Estimated by a model fitted to DFT

zircon-type HfSiO4, complex of the Sb-on-Hf substitution and one Lu atom in place of a host Si atom at nearest-neighbour separation by ML-predicted HSE06 (remark: shallow levels aren't counted) → +2/+1 level, VBM-referenced 0.2 eV
zinc-blende SiGe (space group F-43m), interstitial C immediately neighbouring B at a site normally held by Si, an ordered alloy by ML-HSE06 (remark: shallow levels aren't counted) → transition level for 0/-1 relative to the VBM 0.67 eV
HfZrO4 (space group Pc), one Y atom in place of a host Hf atom in the first coordination shell of one Ge atom in place of a host Hf atom, an ordered alloy by estimated HSE06 (remark: shallow levels aren't counted) → +1/0 charge-state transition energy above the VBM 0.6 eV
alpha-quartz SiO2, nearest-neighbour configuration of an extra Li atom between lattice sites and C substituting for O by estimated HSE06 (remark: shallow levels aren't counted) → transition level above valence band (+2/+1) 1.26 eV
zinc-blende GaP (space group F-43m), nearest-neighbor pair of Y on the Ga site and F substituting for P by ML-predicted HSE06 (remark: shallow levels aren't counted) → energy of the 0/-2 transition above the valence band top 1.9 eV
monoclinic HfO2 (space group P21/c), N on the O sublattice immediately neighbouring Cd on the Hf sublattice by ML-HSE06 (remark: shallow levels aren't counted) → +5/+4 ionization level above the VBM 0.22 eV
C (space group Fd-3m), nearest-neighbor pair of an extra, interstitial Mn atom and Al at a C site by ML-predicted HSE06 (remark: shallow levels aren't counted) → position of the +1/0 level above the VBM 3.06 eV
cubic In2O3, C_In-C_O pair by ML-HSE06 (remark: shallow levels aren't counted) → position of the +7/+5 level above the VBM 0.72 eV